formula  symmetry  case  theory  heat of solution from its element [eV]
bcc molybdenum  -  dilute Pd dopant  ML-r²SCAN  0.95
bcc tungsten  -  dilute Ag dopant  ML-r²SCAN  2.68
β-cobalt  -  dilute Ta dopant  ML-r²SCAN  -0.28
manganese metal  P6/mmm  dilute Hf dopant  ML-r²SCAN  -0.05
titanium  P6$_{3}$/mmc  dilute Sb dopant  ML-r²SCAN  -1.33
fcc copper  -  dilute Si dopant  ML-r²SCAN  -0.22
fcc metallic rhodium  -  dilute Sb dopant  ML-r²SCAN  -0.50
elemental silver  P6$_{3}$/mmc  dilute Cu dopant  ML-r²SCAN  0.44